Estimates, from a fitted model

For each compound: ML-estimated melting point [K]; ML-estimated polycrystalline shear modulus [GPa]; ML-estimated thermal conductivity [W/(m K)]; ML-estimated volume modulus [GPa]
TlPb5Cl11: 720 10 0.408 27
Br14 Cs3 Ge2 Tb1: 700 5.6 0.323 11
Al1 Ga1 Ni1 Te4: 1000 19 1.93 35
Cl11 H4 N1 P2: 270 3.8 0.99 7.9
In1 S3 Tl3: 790 10 0.51 21
C2 Rh1 Y1: 1900 77 13.6 170
La<sub>0.9</sub>Pr<sub>0.1</sub>: 1200 15 8.8 28
As9 Nd26 Ni8: 1300 24 2.11 59